orthorhombic ZrGeTe4(010) deposited on orthorhombic Zn2SnO4(001) [spinel (100)]
functional: ML-r2SCAN+rVV10
remark: this method failed a lab check
ideal work of separation: 0.5 J m-2

Fd-3m Si(111) on F-43m BN(110)
functional: ML-r2SCAN+rVV10
remark: this method failed a lab check
ideal work of separation: 1.4 J m-2

tetragonal Rb2CaH4(001) deposited on tetragonal KAgO(101)
functional: ML-r2SCAN+rVV10
remark: this method failed a lab check
ideal work of separation: 0.3 J m-2

tetragonal GeO2(100) deposited on cubic Nb3Pt(110)
functional: ML-r2SCAN+rVV10
remark: this method failed a lab check
ideal work of separation: 3.7 J m-2